ML estimates for real and hypothetical materials (not simulated directly):

| formula | space group | system | functional | remark | result |
|---|---|---|---|---|---|
| RbSr$_2$GdPb$_{12}$O$_{16}$ | #1 | - | ML-r²SCAN | - | modulus of elasticity in shear 14 GPa |
| Ir | #223 | copper dissolved at low concentration | ML-r²SCAN | - | enthalpy of dissolution of the solute from its elemental form 0.4 eV |
| R-3m Bi4Se3(0001) on P63/mmc BN(0001) | - | - | ML-r2SCAN+rVV10 | this method failed a lab check | work of interfacial separation 0.3 J m-2 |
| Ni$_3$Si$_2$ | #63 | (130) surface plane | ML-r²SCAN | - | surface energy σ 1.8 J m-2 |